Crystal	Method	Remark	Dens. [g cm⁻³]
Fe₈₀La₄Mo₈P₈ glass	ML-r2SCAN	a learned potential made the glass	7.53
amorphous In₀.₅₇Ga₀.₂₈Sn₀.₁Si₀.₀₅O₁.₅₇₅	ML-r2SCAN+rVV10	a learned potential made the glass	6.23
amorphous Hf92Cu8 oxide	ML-r2SCAN+rVV10	a learned potential made the glass	9.38
amorphous Hf₀.₃₆Si₀.₃₂Y₀.₂₄Sc₀.₀₈O₁.₈₄	ML-r2SCAN+rVV10	a learned potential made the glass	5.80
amorphous Ge₂₇Se₄₅Te₂₈	ML-r2SCAN+rVV10	a learned potential made the glass	4.65
amorphous SiCaOxNy (Si:Ca = 54:46, O:N = 19:81)	ML-r2SCAN+rVV10	a learned potential made the glass	2.97
amorphous Ag13S87	ML-r2SCAN+rVV10	a learned potential made the glass	3.00
amorphous Zn₀.₅₉Ga₀.₂₉Sn₀.₁₂O₁.₂₆₅	ML-r2SCAN+rVV10	a learned potential made the glass	5.64
amorphous AlLaOxNy (Al:La = 73:27, O:N = 61:39)	ML-r2SCAN+rVV10	a learned potential made the glass	4.28
amorphous S47Si32Sn21 oxide	ML-r2SCAN+rVV10	a learned potential made the glass	3.30
amorphous Ge₆₃S₃₁Si₆	ML-r2SCAN+rVV10	a learned potential made the glass	4.08
amorphous Sn8Te84Se8	ML-r2SCAN+rVV10	a learned potential made the glass	5.78
amorphous SiGaCaOxNy (Si:Ga:Ca = 46:44:10, O:N = 78:22)	ML-r2SCAN+rVV10	a learned potential made the glass	3.63
amorphous Ge₄₈Sb₉Se₉Te₃₄	ML-r2SCAN+rVV10	a learned potential made the glass	5.44
amorphous Ti₀.₇₉Te₀.₂₁O₂	ML-r2SCAN+rVV10	a learned potential made the glass	4.31
amorphous As₄₁Ge₂₂Se₃₇	ML-r2SCAN+rVV10	a learned potential made the glass	4.56
amorphous Bi₀.₅₆Te₀.₄₂Ge₀.₀₂O₁.₇₂	ML-r2SCAN+rVV10	a learned potential made the glass	7.24
amorphous Ge44Sb36Ga20 oxide	ML-r2SCAN+rVV10	a learned potential made the glass	4.79
amorphous Al₁₂B₅₂Si₃₆	ML-r2SCAN	a learned potential made the glass	4.01
amorphous Hf₀.₇₃Si₀.₁₅Ta₀.₁₂O₂.₀₆	ML-r2SCAN+rVV10	a learned potential made the glass	8.17
amorphous As₁₅Sb₂₇Se₅₈	ML-r2SCAN+rVV10	a learned potential made the glass	4.99
amorphous Al₀.₄₁Hf₀.₄Ba₀.₁₉O₁.₆₀₅	ML-r2SCAN+rVV10	a learned potential made the glass	6.19
amorphous Si₀.₆₉Mg₀.₂₇Y₀.₀₄O₁.₇₁	ML-r2SCAN+rVV10	a learned potential made the glass	2.63
amorphous Hf₀.₈₁Zr₀.₁₁Ta₀.₀₈O₂.₀₄	ML-r2SCAN+rVV10	a learned potential made the glass	8.98
amorphous Fe₄₂Ga₁₅N₂₄Zr₁₉	ML-r2SCAN	a learned potential made the glass	6.96
amorphous Ta63Hf23Al14 oxide	ML-r2SCAN+rVV10	a learned potential made the glass	7.55
amorphous Ta₀.₆₃Mg₀.₂Al₀.₁₇O₂.₀₃	ML-r2SCAN+rVV10	a learned potential made the glass	6.65
amorphous Hf64La28Ta8 oxide	ML-r2SCAN+rVV10	a learned potential made the glass	8.38
amorphous Ge29Se48S23	ML-r2SCAN+rVV10	a learned potential made the glass	3.63
amorphous Ge₃₅Se₄₇Sn₁₈	ML-r2SCAN+rVV10	a learned potential made the glass	5.15
B₃₄Cu₇Fe₅₉ glass	ML-r2SCAN	a learned potential made the glass	7.14
amorphous Hf₀.₈₅La₀.₀₈Sr₀.₀₇O₁.₈₉	ML-r2SCAN+rVV10	a learned potential made the glass	8.82